Machine-learning estimates, not calculations

Calculations on Ti(0001) on ZrO2(210) (polar orthorhombic hafnia structure) with ML-estimated r2SCAN+rVV10 (remark: this method failed a lab check: a work of adhesion's change between two substrates) yield an ideal work of separation of 2.51 J m⁻².
Calculations on Mo$_3$B$_2$ (100) [P4/mbm] covered by Ti$_2$O (01$\bar{1}$1) [P$\bar{3}$m1] with ML-estimated r2SCAN+rVV10 yield an ideal work of separation of 4.11 J m⁻².
Calculations on LaCu$_2$ (10$\bar{1}$1) [P6/mmm] covered by ScSi (010) [Cmcm] with ML-estimated r2SCAN+rVV10 yield an ideal work of separation of 2.1 J m⁻².
With ML-estimated r2SCAN+rVV10, we obtain for Pm-3m RuAl(110) on P-3m1 CaZn2P2(10-11) (remark: this method failed a lab check: work of separation) an ideal work of separation of 1.9 J m⁻².
With ML-estimated r2SCAN+rVV10, we obtain for the interface between Sc (0001) and ScPO$_4$ (100) (remark: this method failed a lab check: a work of adhesion's change between two substrates) an ideal work of separation of 1.52 J m⁻².
With ML-estimated r2SCAN+rVV10, we obtain for Fe$_4$N (111) [Pm$\bar{3}$m] covered by Pd$_2$Si (11$\bar{2}$1) [P$\bar{6}$2m] an ideal work of separation of 3.7 J m⁻².
With ML-estimated r2SCAN+rVV10, we obtain for Y(0001) on Y-ended YB2(11−21) (aluminium diboride structure) (remark: this method has passed no lab check, and failed one on pairs that react) an ideal work of separation of 1.9 J m⁻².
Calculations on Ga$_2$O$_3$ (100) [C2/m] covered by AuZn (110) [Pm$\bar{3}$m] with ML-estimated r2SCAN+rVV10 (remark: this method failed a lab check: work of separation) yield an ideal work of separation of 0.71 J m⁻².
Calculations on TiGe$_2$ (001) [Fddd] covered by TaN (11$\bar{2}$0) [P$\bar{6}$m2] with ML-estimated r2SCAN+rVV10 yield an ideal work of separation of 3.29 J m⁻².
Calculations on LiPd (10$\bar{1}$1) [P$\bar{6}$m2] covered by TaB$_2$ (0001) [P6/mmm] with ML-estimated r2SCAN+rVV10 yield an ideal work of separation of 3.49 J m⁻².
Calculations on RbLaO$_2$ (10$\bar{1}$4) [R$\bar{3}$m] covered by HoRh (100) [Pm$\bar{3}$m] with ML-estimated r2SCAN+rVV10 (remark: this method failed a lab check: work of separation) yield an ideal work of separation of 1.19 J m⁻².
With ML-estimated r2SCAN+rVV10, we obtain for Cr$_2$AlC (0001) [P6$_3$/mmc] covered by AuSn (0001) [P6$_3$/mmc] an ideal work of separation of 3.31 J m⁻².
With ML-estimated r2SCAN+rVV10, we obtain for RbAlF$_4$ (100) [P4/mbm] covered by OsAs$_2$ (010) [Pnnm] an ideal work of separation of 0.29 J m⁻².
With ML-estimated r2SCAN+rVV10, we obtain for the interface between Fe (110) and GaN (10$\bar{1}$0) (remark: this method failed its lab check) an ideal work of separation of 2.77 J m⁻².
With ML-estimated r2SCAN+rVV10, we obtain for Pmc21 InGaN2(010) [wurtzite (10-10)] on Pnnm CaCl2(100) an ideal work of separation of 0.59 J m⁻².
With ML-estimated r2SCAN+rVV10, we obtain for Al (110) [Fm$\bar{3}$m] covered by ZrAl$_3$ (001) [I4/mmm] an ideal work of separation of 2.15 J m⁻².
Calculations on SnO$_2$ (110) [P4$_2$/mnm] covered by Ni$_2$Ge (101) [Pnma] with ML-estimated r2SCAN+rVV10 (remark: this method failed a lab check: work of separation) yield an ideal work of separation of 1.53 J m⁻².
With ML-estimated r2SCAN+rVV10, we obtain for P63/mmc Co(10-10) on I4/m Nb5Te4(100) an ideal work of separation of 1.56 J m⁻².
With ML-estimated r2SCAN+rVV10, we obtain for Tl(0001) on V2C(111) (ζ-Fe2N structure) (remark: this method has passed no lab check, and failed one on pairs that react) an ideal work of separation of 1.87 J m⁻².
With ML-estimated r2SCAN+rVV10, we obtain for SrPd$_2$ (100) [Fd$\bar{3}$m] covered by MoN (10$\bar{1}$0) [P6$_3$mc] an ideal work of separation of 2.57 J m⁻².
With ML-estimated r2SCAN+rVV10, we obtain for Pm-3m TiRu(100) on Pmmn RuB2(110) an ideal work of separation of 4.68 J m⁻².
With ML-estimated r2SCAN+rVV10, we obtain for LiOH (001) [P4/nmm] covered by Ni$_3$Si (111) [Pm$\bar{3}$m] (remark: this method failed a lab check: work of separation) an ideal work of separation of 0.36 J m⁻².
Calculations on Cs$_2$Se$_3$ (110) [Cmc2$_1$] covered by Nb$_6$C$_5$ (110) [C2/m] with ML-estimated r2SCAN+rVV10 (remark: this method failed a lab check: work of separation) yield an ideal work of separation of 2.34 J m⁻².
Calculations on SiC (111)A [F$\bar{4}$3m] covered by Pt$_2$Te$_3$ (0001) [R$\bar{3}$m] with ML-estimated r2SCAN+rVV10 (remark: this method failed a lab check: work of separation) yield an ideal work of separation of 0.86 J m⁻².
Calculations on the interface between Ga (010) and HfGeO$_4$ (112) with ML-estimated r2SCAN+rVV10 (remark: this method failed a lab check: a work of adhesion's change between two substrates) yield an ideal work of separation of 1.37 J m⁻².
With ML-estimated r2SCAN+rVV10, we obtain for AuZn (100) [Pm$\bar{3}$m] covered by Ti$_3$AlC$_2$ (0001) [P6$_3$/mmc] an ideal work of separation of 3.72 J m⁻².
With ML-estimated r2SCAN+rVV10, we obtain for the interface between Ni (001) and ZnTiO$_3$ (10$\bar{1}$4) (remark: this method failed a lab check: a work of adhesion's change between two substrates) an ideal work of separation of 1.81 J m⁻².
With ML-estimated r2SCAN+rVV10, we obtain for HgIn (11$\bar{2}$0) [R$\bar{3}$m] covered by Ni$_3$Sn$_4$ (001) [C2/m] an ideal work of separation of 1.46 J m⁻².
With ML-estimated r2SCAN+rVV10, we obtain for RuSi (110) [P2$_1$3] covered by Ru$_7$B$_3$ (11$\bar{2}$0) [P6$_3$mc] (remark: this method failed a lab check: work of separation) an ideal work of separation of 4.67 J m⁻².
Calculations on BP (111)B [F$\bar{4}$3m] covered by Bi$_2$O$_2$Se (112) [I4/mmm] with ML-estimated r2SCAN+rVV10 yield an ideal work of separation of 1.5 J m⁻².
Calculations on ZnGeP$_2$ (110) [I$\bar{4}$2d] covered by Te (10$\bar{1}$0) [P3$_1$21] with ML-estimated r2SCAN+rVV10 yield an ideal work of separation of 0.55 J m⁻².
With ML-estimated r2SCAN+rVV10, we obtain for the interface between Ir (111) and 4H-type SiC (10$\bar{1}$0) (remark: this method failed its lab check) an ideal work of separation of 3.53 J m⁻².